Rough figures, taken from calculations and perturbed at random.

The segregation energy from bulk In0.5Al0.5As obtained with approximate r²SCAN for interstitial Cl at the In0.5Al0.5As/In0.5Ga0.5As(001) interface (1.44×10¹⁴ per cm²) is -0.13 eV.
Note on the B-on-Ga or B-on-In substitutional defect at the interface of In0.25Ga0.75N on (0001) GaN (2.85×10¹⁴ per cm²): segregation energy from bulk GaN with approximate r²SCAN is -0.63 eV.
For the Fe-on-Ga or Fe-on-In substitutional defect at the interface of In0.5Ga0.5P on (001) GaAs (1.56×10¹⁴ per cm²), the segregation energy from bulk GaAs at the approximate r²SCAN level of theory is -0.15 eV.
Next is Al substituting for Ge or Si at the interface between Si0.5Ge0.5 and the Ge(001) substrate (1.55×10¹⁴ per cm²) (remark: the alloy is an ordered stand-in), where approximate HSE puts the segregation energy from bulk Si0.5Ge0.5 at about -0.2 eV.
Checked the approximate r²SCAN segregation energy from bulk In0.5Al0.5As for interstitial Cu at the In0.5Al0.5As/InP(001) interface (0.72×10¹⁴ per cm²) and got about -0.05 eV.
For the segregation energy from bulk In0.5Al0.5As for an interfacial Sn impurity occupying the Al, Ga or In site in the In0.5Al0.5As-on-In0.5Ga0.5As(001) heterostructure (1.44×10¹⁴ per cm²), the approximate r²SCAN value is -0.1 eV.
For an interstitial oxygen impurity at the film-substrate interface of Si0.5Ge0.5 on Si(111) (0.65×10¹⁴ per cm²) (remark: the alloy is an ordered stand-in), approximate r²SCAN gives the segregation energy from bulk Si0.5Ge0.5 as 0.1 eV.
For reference, the approximate HSE interface segregation energy E_seg with respect to bulk Si for substitutional As on Ge or Si sites at the Si/Si0.75Ge0.25(001) heterointerface (1.66×10¹⁴ per cm²) (remark: the alloy is an ordered stand-in) is about -0.05 eV.
For reference, the approximate r²SCAN segregation energy from bulk Al0.25Ga0.75As for the Cd-on-Al or Cd-on-Ga substitutional defect at the interface of Al0.25Ga0.75As on (001) GaAs (0.78×10¹⁴ per cm²) is 0.0 eV.
